Estimated by a model fitted to DFT

With estimated r²SCAN+rVV10, we obtain for an orthorhombic hafnium disilicide (001)/orthorhombic Ag2BaSnSe4 (001) junction (remark: this method failed a lab check: work of separation) an ideal work of separation (W_sep) of 1.19 J/m2. With estimated r²SCAN+rVV10, we obtain for R-3m Pt3Te4(0001) on P42/mnm TiO2(101) (remark: this method failed a lab check: work of separation) an ideal work of separation (W_sep) of 0.35 J/m2. Calculations on a tetragonal tantalum phosphide (103)/wolframite indium niobate (110) junction with estimated r²SCAN+rVV10 (remark: this method failed a lab check: work of separation) yield an ideal work of separation (W_sep) of 1.09 J/m2. With estimated r²SCAN+rVV10, we obtain for a hexagonal lead iodide (0001) [4H polytype]/orthorhombic antimony trisulfide (100) junction an ideal work of separation (W_sep) of 0.18 J/m2. Calculations on a tetragonal Zr2Ni (110)/fcc cobalt (100) junction with estimated r²SCAN+rVV10 yield an ideal work of separation (W_sep) of 4.28 J/m2. With estimated r²SCAN+rVV10, we obtain for a cubic lanthanum antimonide (100)/bcc vanadium (110) junction an ideal work of separation (W_sep) of 2.24 J/m2. With estimated r²SCAN+rVV10, we obtain for a tetragonal dititanium nitride (110)/tetragonal Ba2ZrO4 (110) junction (remark: this method failed a lab check: work of separation) an ideal work of separation (W_sep) of 1.88 J/m2. With estimated r²SCAN+rVV10, we obtain for an orthorhombic Pd2B (010)/tetragonal Hf3Si2 (100) junction an ideal work of separation (W_sep) of 4.17 J/m2.